These calculated values have been blurred a little, so none is exact

Within approximate DFT-HSE06, a defect pair of a Cu monovacancy and a H interstitial (V_Cu–H_i) in Cu2O (space group No. 224) (remark: the host may rearrange around v_Cu(0)) is found to have a binding energy (positive if they attract) (between neutral defects) of 3.3 eV.
Within approximate DFT-HSE06, a defect pair of B-site Be and As-site Si (Be_B–Si_As) in cubic BAs (space group No. 216) is found to have a transition level above valence band (-1/-2) of 1.31 eV.
A defect pair of Zr-site Mg and Zr-site Ti (Mg_Zr–Ti_Zr) in monoclinic ZrO2 (space group No. 14) was studied in approximate DFT-HSE06 (remark: the host may rearrange around Mg_Zr–Ti_Zr(+2); the host may rearrange around Mg_Zr–Ti_Zr(+1)), where its transition level above valence band (+2/+1) equals -0.02 eV.
Vacancy-assisted diffusion of substitutional Ag on Ta sites in WC-type TaN (space group No. 187) was studied in approximate DFT-r2SCAN, where its migration barrier (within the (0 0 1) plane) equals 3.49 eV.
Within approximate DFT-r2SCAN, diffusion of interstitial C in fluorite-type NiSi2 (space group No. 225) is found to have a migration barrier (in all three dimensions) of 0.56 eV.
Within approximate DFT-HSE06, a defect pair of Si-site Al and Si-site P (Al_Si–P_Si) in HfSiO4 (space group No. 141) (remark: Al_Si–P_Si(-2) has rearranged away from the named sites; Al_Si–P_Si(-4) has rearranged away from the named sites; some electrons of Al_Si–P_Si(-4) may be the host's own) is found to have a transition level above valence band (-2/-4) of 7.07 eV.
A defect pair of Ga-site Li and Ga-site Zn (Li_Ga–Zn_Ga) in GaN was studied in approximate DFT-HSE06 (remark: the host may rearrange around Li_Ga–Zn_Ga(+1); a lower state of Li_Ga–Zn_Ga(+1) may be missing; the host may rearrange around Li_Ga–Zn_Ga(0)), where its transition level above valence band (+1/0) equals 1.49 eV.
Within approximate DFT-HSE06, a defect pair of Al-site Ga and Al-site Mg (Ga_Al–Mg_Al) in AlN is found to have a transition level above valence band (0/-1) of 0.6 eV.
Diffusion of interstitial Mn in rutile GeO2 (space group No. 136) (q = +3, unpaired electrons: 4) was studied in approximate DFT-r2SCAN, where its migration barrier (along [0 0 1]) equals 0.95 eV.
Within approximate DFT-HSE06, a defect pair of a P-on-In antisite and P-site Se (P_In–Se_P) in InP is found to have a binding energy (positive if they attract) (Fermi level at mid-gap) of -0.45 eV.
A defect pair of O-site C and O-site S (C_O–S_O) in monoclinic HfO2 (space group No. 14) was studied in approximate DFT-HSE06 (remark: a level of C_O–S_O may be missing), where its transition level below conduction band (0/-2) equals 1.98 eV.
Within approximate DFT-HSE06, a defect pair of La-site Hf and O-site N (Hf_La–N_O) in A-type La2O3 (remark: Hf_La–N_O(+5) may not be converged; N_O(+4) may not be converged) is found to have a binding energy (positive if they attract) (Hf_La(+1) + N_O(+4) → Hf_La–N_O(+5)) of 0.96 eV.
A defect pair of O-site N and a Mg monovacancy (N_O–V_Mg) in MgO was studied in approximate DFT-HSE06 (remark: N_O–v_Mg can rearrange into a lower defect), where its transition level above valence band (-2/-3) equals 4.25 eV.
Within approximate DFT-HSE06, a defect pair of Sc-site Al and an O monovacancy (Al_Sc–V_O) in cubic Sc2O3 (space group No. 206) is found to have a binding energy (positive if they attract) (Al_Sc(0) + v_O(-1) → Al_Sc–v_O(-1)) of -0.38 eV.
Within approximate DFT-HSE06, interstitial F next to interstitial F in bixbyite In2O3 (space group Ia-3) (remark: F_i–F_i can rearrange into a lower defect; F_i can rearrange into a lower defect) is found to have a binding energy (positive if they attract) (Fermi level at the conduction band's bottom) of -0.4 eV.
Within approximate DFT-HSE06, a defect pair of In on a lattice site and a Li interstitial (In_Si–Li_i) in Si is found to have a binding energy (positive if they attract) (Fermi level at mid-gap) of 0.48 eV.